Rough figures, taken from calculations and perturbed at random

monoclinic HfO2 (P21/c), interstitial H next to interstitial N | approximate hybrid DFT (HSE06) (remark: H_i–N_i(-2) can rearrange into a lower defect; the host may rearrange around H_i–N_i(-2); H_i–N_i can rearrange into a lower defect) | (0/2-) charge transition level above the VBM: 3.39 eV